| formula | space group | theory | shear modulus [GPa] |
|---|---|---|---|
| C₂CuF₁₂HfMg₂O₄ | C2/c | ML-r²SCAN+rVV10 | 28 |
| Ag4Al | I4/m | ML-r²SCAN+rVV10 | 29 |
| Cu2Ti2O5 | Cm | ML-DFT-r2SCAN | 35 |
| N₂NiTi₄ | P4/mmm | ML-DFT-r2SCAN | 119 |
| C₅Pt₉Te₁₃Y₁₀ | Immm | ML-r²SCAN+rVV10 | 32 |
| GeNb2Mo2O8 | P21/c | ML-r²SCAN+rVV10 | 62 |
| CaMgSi | P4/nmm | ML-DFT-r2SCAN | 40 |
| CuLiS₃Si | Cc | ML-r²SCAN+rVV10 | 28 |